In place of calculations or measurements, all entries below give a machine-learned model's estimate of what the named method would yield. Some random noise has been added.

Within ML-predicted HSE06, the binding energy (cost of moving the two defects far apart, all species neutral) for Cd substituting for Ge in the first coordination shell of substitutional H on the Si site in SiGe (F-43m) comes to 1.8 eV.
ML-predicted HSE06 puts the pair binding energy (energy of the isolated neutral defects minus that of the neutral pair) for the nearest-neighbour pair of the P-on-Ge substitution and the Ta_Ge substitutional defect in SiGe at 0.4 eV.
Using ML-predicted HSE06, we find that the sequential binding energy (energy with which the preformed neutral cluster holds one further neutral interstitial) for the Nb interstitial bound to a vacancy whose nearest neighbours include one C in Si is 4.3 eV.
The predicted stepwise interstitial binding energy for the vanadium interstitial trapped by a vacancy with two Sb on neighbouring lattice sites in Si (Fd-3m) (remark: all defects neutral), using ML-predicted HSE06, is about 2.4 eV.
Turning to the Ti interstitial trapped by the AsV complex in Ge (remark: all defects neutral), the ML-predicted HSE06 interstitial trapping energy amounts to about 3.11 eV.
Going by ML-predicted HSE06, the neutral-pair binding energy for the first-neighbour pair formed by one vanadium atom in an interstitial position and a substitutional Sb atom in Si should be 0.1 eV.
Property: binding energy (cost of moving the two defects far apart, all species neutral); system: a pair of adjacent defects in Si (Fd-3m) comprising interstitial Nb and substitutional N; ML-predicted HSE06 value: 2.2 eV.
Next is the vacancy-centred P2AlV cluster in silicon, where ML-predicted HSE06 puts the total binding energy (neutral cluster relative to all its separate neutral parts, positive if bound) at 4.6 eV.
The ML-predicted HSE06 number for the binding energy (neutral pair relative to its separate neutral parts, positive if bound) of one C atom in place of a host Ge atom in the first coordination shell of one Mo atom in place of a host Ge atom in Ge (Fd-3m) is 1.0 eV.
We report the ML-predicted HSE06 neutral-pair binding energy for one F atom in an interstitial position and a substitutional Na atom in adjacent positions in the Si lattice as 2.3 eV.
The entry for the nearest-neighbour configuration of the C-on-Ge substitution and the vanadium interstitial in germanium records the ML-predicted HSE06 neutral binding energy (referenced to the two isolated neutral defects, positive if pairing is favoured) as 1.51 eV.
What does ML-predicted HSE06 give for the defect binding energy (pair and separate parts all uncharged, positive means bound) of an interstitial H atom paired with interstitial Ni at nearest-neighbour distance in SiGe, ordered as zinc blende (the real alloy is random)? 1.5 eV.
Question: For a single O interstitial and Ga on the Si sublattice side by side in SiGe, ordered as zinc blende (the real alloy is random), what is the neutral-pair binding energy (positive when the pair is more stable than its separate neutral parts) in ML-predicted HSE06? Answer: 0.4 eV.
The ML-predicted HSE06 defect-defect binding energy for a single Cu interstitial and Sb on the Ge sublattice in adjacent positions in the germanium lattice (remark: all defects neutral) is 0.7 eV.
Q: What is the ML-predicted HSE06 interstitial-to-cluster binding energy for the C interstitial bound to a vacant site bordered by four Be in substitutional positions in silicon (remark: all defects neutral)? A: about 1.92 eV.
The ML-predicted HSE06 result for the neutral-state binding energy of a complex of an extra Mn atom between lattice sites and Ni on a host lattice site at nearest-neighbour separation in germanium is 2.0 eV.
The ML-predicted HSE06 data give the full dissociation energy (cost of separating the cluster into a vacancy and individual dopants, all neutral) for the InCV complex in Ge (Fd-3m) as 1.3 eV.
